Estimated by a model fitted to DFT

Task: estimate the ML-HSE06 result for B on Al's site next to Ga on Al's site in α-Al2O3.
Answer: binding energy (positive if they attract) (Fermi level at the conduction band's bottom) -0.06 eV